crystal	symmetry	system	functional	heat of solution from its element [eV]
indium metal (In)	Fm3̄m, No. 225	Pd at infinite dilution	ML-r²SCAN	-0.55